CaWO$_4$(001) with an Au(001) overlayer | ML-r2SCAN+rVV10 with HSE06 band edges | n-SBH 1.71 eV
Sn [Fd$\bar{3}$m], single scandium impurity atom | ML-r2SCAN | heat of solution with respect to the pure elemental solute 0.49 eV
ordered Rb$_{0.5}$Li$_{0.5}$NH$_2$SO$_3$ [P$\bar{1}$] | ML-HSE06 | high-frequency dielectric constant ε$_∞$ 2.24
Zn$_2$PtSc$_2$P$_3$ [P6$_3$/mmc] | ML-r2SCAN | heat of formation -1.02 eV/atom
TlSbSiO$_4$ [C2/m] | ML-r2SCAN (remark: without LO-TO splitting) | highest optical phonon frequency at Γ 1001 1/cm
crystalline SbAu on top of a-HfO$_2$ | ML-r2SCAN (remark: a learned potential made the glass) | work per unit area to separate the interface without relaxation 0.37 J/m²
Ca$_2$In–F-terminated diamond(100) interface | ML-r2SCAN with HSE06 band edges (remark: this method failed a lab check) | n-SBH 0.46 eV
amorphous Si79La13Ti8 oxynitride with 38% N | ML-r2SCAN (remark: a learned potential made the glass) | predicted bandgap energy with band tails included 2.22 eV